Values estimated by a neural network for known or invented materials (not calculations):

When amorphous Ge40Te38S22 is calculated with ML-r2SCAN (remark: a learned potential made the glass), the static dielectric constant is 19.7. We ran ML-r2SCAN on (Ga₂O₃)₀.₄₅₅(SiO₂)₀.₄₈₅(Ta₂O₅)₀.₀₆₁ glass (remark: a learned potential made the glass) and found that its static dielectric constant is 8.4. When glassy Ba-La-O (cation ratio Ba:La = 94:6) is calculated with ML-r2SCAN (remark: a learned potential made the glass), the static dielectric constant is 18.1. When (Al₂O₃)₀.₇₄₃(La₂O₃)₀.₀₉₂(TiO₂)₀.₁₆₅ glass is calculated with ML-r2SCAN (remark: a learned potential made the glass), the static dielectric constant is 11.6. We ran ML-r2SCAN on amorphous Co67Fe33 oxynitride with 18% N (remark: a learned potential made the glass) and found that its static dielectric constant is 14.8. When amorphous Al39Y25Hf22Si14 oxynitride with 14% N is calculated with ML-r2SCAN (remark: a learned potential made the glass), the static dielectric constant is 13.4. We ran ML-r2SCAN on Si₀.₈₂Y₀.₁₄Ba₀.₀₄O₀.₉₂₅N₀.₆₄₃ glass (remark: a learned potential made the glass) and found that its static dielectric constant is 8.3. We ran ML-r2SCAN on (ZnO)₀.₅₈₈(Al₂O₃)₀.₂₅₅(Ga₂O₃)₀.₀₅₂(MgO)₀.₁₀₅ glass (remark: a learned potential made the glass) and found that its static dielectric constant is 10.2.